Estimates, from a fitted model

For each compound: ML-estimated bandgap [electronvolts]; ML-estimated polycrystalline Young's modulus [GPa]; ML-estimated thermal conductivity κ [W/(m K)]
RbV2I3O13 = 2.3, 51, 1.1
As$_4$Pb$_{8.82}$Sn$_{0.18}$S$_{15}$ = 1.6, 33.8, 0.58
CsYS$_2$ (R$\bar{3}$m, rhombohedral) = 3.9, 69, 2.3
Rb$_2$Te$_{0.8}$Sn$_{0.2}$Br$_6$ = 2.1, 17.5, 0.39
Sc$_2$ZnO$_4$ = 5.1, 206, 9
MoBa$_2$O$_5$ = 3.5, 88, 1.6
Li6Mn4Fe3Cu2O17 = 1.5, 154, 2.9
Li$_{0.01}$As$_{0.99}$S$_2$ = 2.3, 27.6, 2.7
In$_{0.14}$Ga$_{0.86}$N = 2.8, 247, 28
CsTc$_{12}$F$_{25}$ = 2.8, 55, 2.8
P2PdS6 = 1.7, 27.8, 8
La$_2$ZrSe$_5$ = 1.1, 87, 1.1
NaPbNO = 1.8, 56, 3.0
BaV2TeMo2O15 = 2.4, 73, 1.8
As$_{1.94}$Sb$_{0.06}$PdO$_6$ = 2.0, 204, 12
BaNaBi$_5$O$_9$ = 2.7, 61, 0.9